A fitted model's guesses for possibly hypothetical materials

an ML model of the study of adsorption in HSE06 (starting from r2SCAN's structures) run on PdBi3(100) surface in P2/c finished: oxygen adsorption energy calculated with the HSE06 hybrid functional = 1.4 eV
ML-BEEF-vdW, on RPBE's structures run on CaCr10Ni4MoC4 in Cm, (40-3) surface finished: adsorption energy ΔE_S calculated with the BEEF-vdW functional = -2.8 eV
ML-r2SCAN meta-GGA run on SrPd5Ga2(110) surface in Immm finished: E_ads of OOH (r2SCAN) = 2.4 eV
ML-RPBE run on Ag5F(0001) surface in P-3m1 finished: DFT (RPBE) adsorption energy for N* = 2.5 eV